Output of a DFT surrogate.

With ML-DD-RSH-CAM, we obtain for N vacancy in LiTi2N3 in I41/a (remark: further charges may be stable) a (0/-1) level relative to the valence band maximum of 1.96 eV.
With ML-hybrid DFT (HSE06), we obtain for Pd on Si's site in CaGeSiO5 in C2/c (remark: further charges may be stable) a (0/-1) level relative to the valence band maximum of 3.11 eV.
Calculations on Fe(Mg) in monoclinic sodium magnesium telluride Na2Mg3Te4 in #6 with ML-r2SCAN+rVV10 with HSE06 band edges (remark: further charges may be stable) yield a (0/-1) level relative to the valence band maximum of 2.36 eV.
Calculations on Ga(Ti) in monoclinic GaTi2SiN5 in #15 with ML-hybrid DFT (HSE06) (remark: further charges may be stable) yield a (0/-1) level relative to the valence band maximum of 0.18 eV.
Calculations on Vac(Li) in cubic lithium gallium telluride (LiGaTe2) in #198 with ML-hybrid DFT (HSE06) (remark: further charges may be stable) yield a (0/-1) level relative to the valence band maximum of 0.26 eV.
With ML-hybrid DFT (HSE06), we obtain for Cr(Ge) in monoclinic Ca2Ge3O8 in #12 (remark: further charges may be stable) a (0/-1) level relative to the valence band maximum of 2.53 eV.
With ML-hybrid DFT (HSE06), we obtain for Vac(La) in monoclinic lanthanum disilicate (La2Si2O7) in #12 (remark: further charges may be stable) a (0/-1) level relative to the valence band maximum of 1.37 eV.
With ML-r2SCAN with HSE06 band edges, we obtain for Vac(Ba) in orthorhombic barium gallium selenide BaGa2Se4 in #70 (remark: further charges may be stable) a (0/-1) level relative to the valence band maximum of 0.71 eV.
Calculations on Sn(Ge) in monoclinic Sr2GeS4 in #4 with ML-r2SCAN+rVV10 with HSE06 band edges (remark: further charges may be stable) yield a (0/-1) level relative to the valence band maximum of 3.02 eV.
With ML-r2SCAN with HSE06 band edges, we obtain for La(Ba) in cubic Ba2InSbO6 in #225 (remark: further charges may be stable) a (0/-1) level relative to the valence band maximum of 3.09 eV.
With ML-hybrid DFT (HSE06), we obtain for F on Y's site in GeYCuTeSe2 in Cmcm (remark: further charges may be stable) a (0/-1) level relative to the valence band maximum of 0.14 eV.
Calculations on Cr on As's site in Si3BAs5 in C2/m with ML-hybrid DFT (HSE06) (remark: further charges may be stable) yield a (0/-1) level relative to the valence band maximum of 0.59 eV.
Calculations on antisite Pd on the Sm sublattice in monoclinic samarium palladium oxide (Sm2PdO4) in P21/c with ML-hybrid DFT (HSE06) (remark: further charges may be stable; 4f levels left out) yield a (0/-1) level relative to the valence band maximum of 0.75 eV.
With ML-DD-RSH-CAM, we obtain for Vac(Ge) in monoclinic La12Fe2Ge5Rh2S32 in #14 (remark: further charges may be stable) a (0/-1) level relative to the valence band maximum of 1.23 eV.
With ML-r2SCAN+rVV10 with HSE06 band edges, we obtain for V on Al's site in InAlAs2 in R3m (remark: further charges may be stable) a (0/-1) level relative to the valence band maximum of 1.16 eV.
With ML-r2SCAN with HSE06 band edges, we obtain for Vac(Ir) in monoclinic iridium tin selenide IrSnSe in #14 (remark: further charges may be stable) a (0/-1) level relative to the valence band maximum of 0.48 eV.